Output of a DFT surrogate for possibly hypothetical materials (not first-principles results).

* InNF [#129]: ML-HSE06 estimated band gap 1.63 eV
* Ag16Si7O20(CO4) [#1]: ML-HSE06 estimated band gap 1.71 eV
* Tl3Si2SbTe6As4S14 [I-42m]: ML-HSE06 estimated band gap 1.61 eV
* Pb2AcIClF5 [C2]: ML-GW (G0W0@r2SCAN) estimated band gap 4.76 eV
* CaZn2WN4 [Pbca]: ML-HSE06 estimated band gap 3.57 eV
* Ra3Eu2O6 [#139]: ML-HSE06 estimated band gap 2.82 eV
* Na4Si3Sn6S2O20 [#9]: ML-HSE06 estimated band gap 3.59 eV
* K2La3Cu2SnO8 [#7]: ML-HSE06 estimated band gap 1.91 eV